Estimates for ideal, clean interfaces

Formula	Theory	Remark	Work of separation W_sep [J/m2]
K(110) [Im3̄m]/NbRh₃(100) [Pm3̄m]	estimated r²SCAN+rVV10	-	1.23
VN(100) [Fm3̄m]/LaLuO₃(001) [Pnma]	estimated r²SCAN+rVV10	this method failed a lab check: work of separation	1.43
SrGa₄(112) [I4/mmm]/LaRh₂(100) [Fd3̄m]	estimated r²SCAN+rVV10	-	2.58
I4/mcm TiSb2(101) on Fm-3m YSe(100)	estimated r²SCAN+rVV10	-	1.19
Fd-3m PrPt2(111) on R-3c GaF3(0001)	estimated r²SCAN+rVV10	this method failed a lab check: work of separation	3.03
Pm-3m ThRh3(100) on Fm-3m Pt(100)	estimated r²SCAN+rVV10	-	4.59
Pt(001)/N-terminated tungsten carbide-type TaN(0001)	estimated r²SCAN+rVV10	this method has passed no lab check, and failed one on pairs that react	2.77
MgSiAs₂(001) [I4̄2d]/Cu₂CdGeTe₄(001) [I4̄2m]	estimated r²SCAN+rVV10	-	0.8
C2/m NbAs2(001) on I-42d AgGaTe2(101)	estimated r²SCAN+rVV10	this method failed a lab check: work of separation	1.46
VNi₃(101) [I4/mmm]/NbO(100) [Pm3̄m]	estimated r²SCAN+rVV10	-	4.28
NiO(100) [Fm3̄m]/Ba₂ZnN₂(001) [I4/mmm]	estimated r²SCAN+rVV10	-	1
Ir(110) [Fm3̄m]/LaMg(110) [Pm3̄m]	estimated r²SCAN+rVV10	-	4.6